## orthorhombic Cs₂AgSb [Cmcm, No. 63]
ML-r²SCAN+rVV10 results
highest LO phonon frequency at Γ: 186 cm⁻¹

## orthorhombic Pb₂InGaSe₅ [Cmc2₁, No. 36]
ML-r²SCAN+rVV10 results
highest LO phonon frequency at Γ: 272 cm⁻¹

## Ag2HgSiSe3Te [Cm]
ML-r²SCAN+rVV10 results
highest LO phonon frequency at Γ: 438 cm⁻¹

## Mg5Ga6O14 [C2/m]
ML-DFT (r2SCAN) results
highest LO phonon frequency at Γ: 752 cm⁻¹